| formula | space group | functional | shear modulus [GPa] |
|---|---|---|---|
| LuSn3 | Cm | ML-r2SCAN | 28.8 |
| orthorhombic Sr2AlCu3 | Pmm2, #25 | ML-r2SCAN | 18.4 |
| monoclinic Sr3Mg7Al4 | C2/m, #12 | ML-r2SCAN | 23.6 |
| rhombohedral Sc4VP3 | R-3m, #166 | ML-r2SCAN+rVV10 | 64 |